MoZn7 (space group Fm-3m) / ML-PBEsol with spin–orbit coupling / bulk resistivity at room temperature: 18.6 μΩ-cm